Wherever a method is named below, the value is a machine-learned estimate of what it would give, not a calculation or measurement. Some random noise has been added.

Estimated HSE06 predicts the pair binding strength (energy by which the neutral pair lies below its separate neutral constituents) for the nearest-neighbour configuration of one Cl atom in an interstitial position and the Al interstitial in zinc-blende GaAs to be 0.9 eV.
If estimated r2SCAN is used for one S atom in an interstitial position where amorphous Al2O3 meets Si(001) (remark: an idealized interface; a learned potential made the glass), the resulting energy of segregation (dopant at the optimal interface site minus dopant in the semiconductor) is -1.6 eV.
Going by estimated r2SCAN, the separation energy per unit area (after relaxation, impurity kept on the side that minimizes the energy) for Cu(111) bonded to TaN-ended TaN(11-21) (ε-TaN structure) with a sheet density of 5.7e14 F atoms per cm² in between (remark: not checked against measurements) should be about 0.13 J/m2.
At the estimated HSE06 level, the pair stabilization energy (energy saved by combining two neutral defects into a neutral complex) for WS2 (P63/mmc) with an interstitial Ti atom sitting right next to a single F atom replacing S is about 1.8 eV.
Based on estimated r2SCAN, the relaxed work of separation (cost per unit area of detaching the film, with the impurity on the more favourable face) for an interface holding 1.3e15 atoms/cm² of N between Co(0001) and TiO2-ended SrTiO3(001) (cubic perovskite structure) (remark: not checked against measurements) is estimated at 0.2 J/m2.
In the estimated HSE06 description of one H atom in place of a host O atom adjacent to one Al atom in an interstitial position in zircon, ZrSiO4, the neutral-state binding energy is 0.7 eV.
Checked the estimated r2SCAN interface segregation energy (referenced to the dopant inside the semiconductor, negative if the best interface site attracts it) for an extra C atom between lattice sites sitting between the Ta3Sn (relaxed from COD 4123983) film and the Si(111) surface (remark: an idealized interface) and got -2.1 eV.
The table lists the estimated r2SCAN segregation energy (best interface site versus semiconductor bulk, negative values favour pile-up) for a single Cl interstitial at the junction of ScSi (CrB type) and SiGe(110) (remark: an idealized interface) as -3.8 eV.
The short answer is that the estimated HSE06 interstitial trapping energy for the complex formed when an interstitial Sc atom joins a vacancy whose nearest neighbours include two Be in silicon (remark: all defects neutral) is 3.7 eV.
